## HfMn2Ru2N3 (space group Amm2)
ML-DFT (r2SCAN) results
bulk modulus B_0: 222 GPa

## Pt13Ga2V2La4C5 (space group I4/mmm)
ML-DFT (r2SCAN) results
bulk modulus B_0: 177 GPa

## Ba5Mg6Sc3Si3Sn3 (space group P4/nmm)
ML-DFT (r2SCAN) results
bulk modulus B_0: 38.7 GPa

## Zn5AlMg4 (space group P4/mmm)
ML-DFT (r2SCAN) results
bulk modulus B_0: 62 GPa

## Pd2Ru (space group Immm)
ML-DFT (r2SCAN) results
bulk modulus B_0: 225 GPa

## La6Fe4Ge2Pd3Pt2 (space group C2/m)
ML-DFT (r2SCAN) results
bulk modulus B_0: 82 GPa

## ZnPt4IrSc2B2 (space group P4/mbm)
ML-DFT (r2SCAN) results
bulk modulus B_0: 212 GPa

## Bi5Ca6K3Se15 (space group C2)
ML-r2SCAN+rVV10 results
bulk modulus B_0: 40.7 GPa

## CoNiKTe2 (space group I-4m2)
ML-DFT (PBEsol) results
bulk modulus B_0: 41.0 GPa

## PtPd21Co49Ga (space group I-43m)
ML-DFT (r2SCAN) results
bulk modulus B_0: 197 GPa

## Ca3Th2Si4 (space group P4_12_12)
ML-DFT (r2SCAN) results
bulk modulus B_0: 64 GPa

## Al3Rh4Mg2 (space group C2/m)
ML-DFT (r2SCAN) results
bulk modulus B_0: 146 GPa